Surrogate-model predictions

| Compound | Theory | Remark | Result |
|---|---|---|---|
| Al(001)/SiC(11−20) (4H structure) interface | surrogate r2SCAN+rVV10 | this method failed its lab check | ideal work of separation (W_sep) 2.59 J/m^2 |
| FeNi(100) on HfGe₂(021) | surrogate r2SCAN+rVV10 | - | separation work 3.44 J/m^2 |
| CoGa(110) on ZrAl₃(101) | surrogate r2SCAN+rVV10 | - | separation work 3.06 J/m^2 |
| IrGe(011) on YCuO₂(10-10) | surrogate r2SCAN+rVV10 | this method failed a lab check: work of separation | separation work 1.23 J/m^2 |
| Ca(111) on CoSn₂(101) | surrogate r2SCAN+rVV10 | - | separation work 1.74 J/m^2 |
| Pt(111) on SrCuAs(11-20) | surrogate r2SCAN+rVV10 | this method failed a lab check: work of separation | separation work 2.66 J/m^2 |
| BaAg₅(11-21) on MgAg(100) | surrogate r2SCAN+rVV10 | - | separation work 1.82 J/m^2 |
| ZnF₂(110) on KHgF₃(110) | surrogate r2SCAN+rVV10 | - | separation work 0.99 J/m^2 |
| MgPd(100) on ZnTe(100) | surrogate r2SCAN+rVV10 | this method failed a lab check: work of separation | separation work 1.47 J/m^2 |
| SiTe₂(01-11) on BaGeF₆(01-12) | surrogate r2SCAN+rVV10 | this method failed a lab check: work of separation | separation work 0.18 J/m^2 |
| LiC(101) on TaON(111) | surrogate r2SCAN+rVV10 | - | separation work 0.64 J/m^2 |
| Ag(110) on K₂PtS₂(001) | surrogate r2SCAN+rVV10 | this method failed a lab check: work of separation | separation work 0.35 J/m^2 |
| Sc(0001)/TaC(110) (rock salt type) interface | surrogate r2SCAN+rVV10 | this method has passed no lab check, and failed one on pairs that react | ideal work of separation (W_sep) 5.03 J/m^2 |
| BaSnO₃(110) on Sc₄C₃(110) | surrogate r2SCAN+rVV10 | - | separation work 2.94 J/m^2 |
| I4/mmm Bi2O2Te(101) on P63mc AlN(10-10) | surrogate r2SCAN+rVV10 | - | separation work 1.2 J/m^2 |
| CuSe₂(001) on YCuS₂(100) | surrogate r2SCAN+rVV10 | this method failed a lab check: work of separation | separation work 0.88 J/m^2 |
| TlF(100) on AlN(11-20) | surrogate r2SCAN+rVV10 | - | separation work 0.62 J/m^2 |
| Fm-3m Ca(111) on P6/mmm ThNi2(10-10) | surrogate r2SCAN+rVV10 | - | separation work 2.75 J/m^2 |
| LaMg₂(100) on Ba₂ZrO₄(001) | surrogate r2SCAN+rVV10 | this method failed a lab check: work of separation | separation work 1.31 J/m^2 |
| Pd₂Si(0001) on hexagonal La(0001) | surrogate r2SCAN+rVV10 | - | separation work 3.19 J/m^2 |
| Pt(111)/TaN-terminated Ta₂N(−12−11) (ε-Fe2N type) interface | surrogate r2SCAN+rVV10 | this method has passed no lab check, and failed one on pairs that react | ideal work of separation (W_sep) 5.02 J/m^2 |
| P21/c Pd7Se2(001) on P6/mmm NbAu2(10-11) | surrogate r2SCAN+rVV10 | - | separation work 2.78 J/m^2 |
| I4/mcm W5Si3(110) on Pna21 MgGeN2(100) | surrogate r2SCAN+rVV10 | this method failed a lab check: work of separation | separation work 2.68 J/m^2 |
| P63/mmc Tl(10-11) on Cmc21 HfGeTe4(010) | surrogate r2SCAN+rVV10 | this method failed a lab check: work of separation | separation work 0.54 J/m^2 |
| NdZn(110) on GeAsSe(001) | surrogate r2SCAN+rVV10 | this method failed a lab check: work of separation | separation work 1.5 J/m^2 |
| Pd(110) on BaTe₂(101) | surrogate r2SCAN+rVV10 | this method failed a lab check: work of separation | separation work 2.36 J/m^2 |
| Cu(111) on YbHg(110) | surrogate r2SCAN+rVV10 | - | separation work 2.51 J/m^2 |
| Ag(001)/Ni₂B(101) (CuAl2 type) interface | surrogate r2SCAN+rVV10 | this method has passed no lab check, and failed one on pairs that react | ideal work of separation (W_sep) 2.69 J/m^2 |
| NiAl(110)/V-terminated SrVO₃(001) (cubic perovskite type) interface | surrogate r2SCAN+rVV10 | this method has passed no lab check, and failed one on pairs that react | ideal work of separation (W_sep) 1.49 J/m^2 |
| TiAlN₂(001) [rock salt (100)] on NaHoS₂(0001) | surrogate r2SCAN+rVV10 | this method failed a lab check: work of separation | separation work 0.72 J/m^2 |
| P-421c Pd4S(110) on R-3m TlBiS2(0001) | surrogate r2SCAN+rVV10 | this method failed a lab check: work of separation | separation work 1.51 J/m^2 |
| Mo(110) on RhSi(001) (FeSi structure) | surrogate r2SCAN+rVV10 | this method has passed no lab check, and failed one on pairs that react | ideal work of separation (W_sep) 4.16 J/m^2 |